Rough figures, taken from calculations and perturbed at random.

Checked the approximate HSE06 hybrid DFT E_bind (positive = bound) for neutral defects for Ca on Zr's site next to N on O's site in monoclinic ZrO2 (P21/c) (remark: the host may rearrange around Ca_Zr–N_O(0); the host may rearrange around Ca_Zr(0)) and got 2.97 eV.
For reference, the approximate r2SCAN meta-GGA segregation energy from bulk AlN for Se in place of N at the interface of AlN on GaN(0001) (2.85×10¹⁴ per cm²) is about -0.86 eV.
[approximate HSE06 hybrid DFT] The metastable E(+/0) - E_VBM for a nearest-neighbor Hf(Al)–Ge(Al) pair in wurtzite AlN (P6₃mc) is about 3.5 eV.
The predicted conduction band offset of Mo₀.₇₅W₀.₂₅Te₂ with respect to WSe₂ for Mo0.75W0.25Te2 on WSe2, using approximate r2SCAN+rVV10 with HSE06 band edges, is 0.06 eV.
Next is Mn migration by the vacancy mechanism in W (Im-3m, bcc, on W's site, paired with a vacancy of W), where approximate r2SCAN meta-GGA puts the migration barrier for 3D diffusion at 2.6 eV.
Property: valence band offset of β-In₀.₂₅Ga₁.₇₅O₃ with respect to β-AlIn₀.₅Ga₀.₅O₃; system: the β-(In₀.₁₂₅Ga₀.₈₇₅)₂O₃/β-AlIn₀.₅Ga₀.₅O₃ heterojunction, (010) orientation, at the in-plane lattice constant of β-AlIn₀.₅Ga₀.₅O₃ (remark: this method failed a lab check: barrier for holes); approximate dielectric-dependent hybrid + SOC value: -0.03 eV.
Turning to Pnma SrCaSi(001) on P63/mmc MoTe2(0001), the approximate r2SCAN+rVV10 with HSE06 band edges valence band offset of SrCaSi with respect to MoTe₂ amounts to about 0.86 eV.
If approximate HSE06 hybrid DFT is used for Sn migration by the interstitial mechanism in In2O3 (Ia-3, bixbyite, charge +4) (remark: In r2SCAN a form with the displaced host atom further from the guest, or the host further rearranged, lies up to 0.9 eV below the lowest compact form; The r2SCAN search in 320 sites also met a path whose top is at only about 1.4 eV; The lowest form's or the saddle's largest moves, in the smaller cell and then in HSE06, add up to over 0.8 Å, so HSE06's value is less sure), the resulting migration barrier for 3D diffusion is about 1.91 eV.
Approximate HSE06 hybrid DFT puts the E(2−/3−) - E_VBM for Nb on W's site next to a vacancy of W in 2H-WSe2 (P63/mmc) at 1.1 eV.
In this work, the E_bind (positive = bound) for (P(Ge)-Y(Ge))• from P(Ge)• + Y(Ge)× for a nearest-neighbor Y(Ge)–P(Ge) pair in quartz-type GeO₂ (remark: Y_Ge can rearrange into a lower defect) at the approximate PBE0 level is 0.7 eV.
Applied to a nearest-neighbor F(O)–F(O) pair in rock-salt MgO, approximate HSE06 hybrid DFT gives the metastable E(2+/+) - E_VBM as 5.3 eV.
Applied to vacancy-mediated nickel diffusion on the tantalum sublattice in bcc Ta, approximate r2SCAN meta-GGA gives the solute–vacancy binding energy E_b (E_b > 0 for attraction) as 0.42 eV.
Turning to C replacing As at the interface between In₀.₅Al₀.₅As and the In₀.₅Ga₀.₅As(001) substrate (areal density 1.44 × 10¹⁴ cm⁻²), the approximate r2SCAN meta-GGA energy at the As site in bulk In₀.₅Ga₀.₅As relative to the main interface site amounts to 0.2 eV.
Method: approximate HSE06 hybrid DFT; property: metastable E_CBM - E(3+/2+); structure: N on O's site next to a vacancy of Mg in MgO (Fm-3m) (remark: N_O–v_Mg(+3) can rearrange into a lower defect; N_O–v_Mg can rearrange into a lower defect); value: 5.5 eV.
For reference, the approximate r2SCAN meta-GGA E_bind (positive = bound) for (Sn(Ga)-v(In))′′ from Sn(Ga)• + v(In)′′′ for Sn on Ga's site next to a vacancy of In in InGaZnO4 (P2/m, an ordered alloy) (remark: Sn_Ga–v_In(-2) can rearrange into a lower defect; Sn_Ga–v_In can rearrange into a lower defect) is 1.06 eV.
Based on approximate HSE06 + SOC, the conduction band offset of AlAs₀.₁₈₇₅Sb₀.₈₁₂₅ with respect to In₀.₁₈₇₅Ga₀.₈₁₂₅Sb for In0.1875Ga0.8125Sb/AlAs0.1875Sb0.8125 on InAs(001) is estimated at about 0.5 eV.
For cubic GaAs (110) deposited on cubic LuNiSb (110), the conduction band offset of GaAs with respect to LuNiSb at the approximate r2SCAN+rVV10 with HSE06 band edges level of theory is 0.9 eV.
If approximate r2SCAN meta-GGA is used for the Si-for-Al or Si-for-Ga substitution at the heterointerface of Al₀.₂₅Ga₀.₇₅N on (0001)-oriented GaN (areal density 0.95 × 10¹⁴ cm⁻²), the resulting segregation energy from bulk Al₀.₂₅Ga₀.₇₅N is -0.1 eV.
